Output of a DFT surrogate for real and hypothetical materials:

At the ML-r2SCAN with HSE06's shift level, glassy 44.3WO3–35.9PbO–11.4Bi2O3–8.4Al2O3 (mol%) (remark: a learned potential made the glass; this method failed a lab check) shows a predicted band gap energy by the Tauc method of 3.82 eV.
According to ML-r2SCAN+rVV10, tetragonal K2MgH4(001) with a monoclinic alumina(100) overlayer (remark: this method failed a lab check) has an interface separation energy of 0.47 J/m².
According to ML-r2SCAN+rVV10, a tantalum diselenide contact to ML bismuth selenide has an ideal work of separation (unrelaxed) of 0.26 J/m².
At the ML-DFT-r2SCAN level, Sc6MnAl2 (space group P-62m) shows an incompressibility of 67 GPa.
According to ML-r2SCAN+U, CaLaMnRhO6 (space group R3, No. 146) has a shear modulus of elasticity of 78 GPa.
According to ML-DFT-r2SCAN, NiHfF6 (space group P-31c) has an incompressibility of 28.8 GPa.
According to ML-DFT-HSE06, the (111) surface of LiCaIrH6 (space group F-43m) (from the bulk band edges) has an ionization energy of 6.36 eV.
According to ML-DFT-r2SCAN, Cs2Ti(PO4)2 (space group C2/m, No. 12) has a hole eff. mass of 8.5 m₀.